Formula, Space group, Functional, Result
YAuRu, P6_3mc, ML-r²SCAN, free-carrier plasma frequency 2.79 eV
Au4SnAs, C2/m, ML-r²SCAN, free-carrier plasma frequency 5.73 eV
La2ScZn2, C2/m, ML-r²SCAN, free-carrier plasma frequency 2.13 eV
AlHg, Pm-3m, "an ML model of the bands' velocities (r2SCAN, with PBEsol's spin-orbit correction)", intraband plasma energy at the r2SCAN level 9.05 eV
TiPd6In5, Cmmm, ML-r²SCAN, free-carrier plasma frequency 3.92 eV
Y2Cu4GaGe3, P-4m2, ML-r²SCAN, free-carrier plasma frequency 4.98 eV
LuTi2Nb14Al4Fe, Cmcm, ML-r²SCAN, free-carrier plasma frequency 2.79 eV
Pt9AgSn2, P4/mmm, ML-r²SCAN, free-carrier plasma frequency 3.76 eV
Hf3Pt4Si2, C2/m, ML-r²SCAN, free-carrier plasma frequency 3.36 eV
Ti4FePt, P4/mmm, ML-r²SCAN, free-carrier plasma frequency 3.68 eV
Zr2Ti2GaC3, P6_3/mmc, ML-r²SCAN, free-carrier plasma frequency 3.23 eV
Pd6BeSe2, P-62m, ML-r²SCAN, free-carrier plasma frequency 3.42 eV
Sc12Hg6Bi4Sb3N2, C2, ML-r2SCAN+rVV10, free-carrier plasma frequency 1.75 eV
CoPd3Se8, C2/m, ML-r2SCAN+rVV10, free-carrier plasma frequency 3.43 eV
Ta2MoSn, P4/nmm, "ML-r2SCAN, from the Fermi surface", directionally averaged Drude plasma energy 3.36 eV
Sr2CuGe3IrRh3, R-3m, ML-r²SCAN, free-carrier plasma frequency 3.77 eV
Ba2Ca14Cu10Si29Pd21, P4mm, ML-r²SCAN, free-carrier plasma frequency 3.90 eV
Tm2PtAs2, P6_3/mmc, ML-r²SCAN, free-carrier plasma frequency 2.43 eV
SrCrSnAs2, C2/m, ML-r²SCAN, free-carrier plasma frequency 2.05 eV
La9Y3CoRu3Au4, P4mm, ML-r2SCAN+rVV10, free-carrier plasma frequency 2.93 eV
BaAc8Ir4, C2/m, ML-r²SCAN, free-carrier plasma frequency 2.05 eV
SrNiIn2, Cmcm, ML-r²SCAN, free-carrier plasma frequency 4.19 eV
Ca6PtZn5, Cmmm, ML-r²SCAN, free-carrier plasma frequency 4.86 eV
La4Ru2Pd, Fdd2, ML-r²SCAN, free-carrier plasma frequency 1.68 eV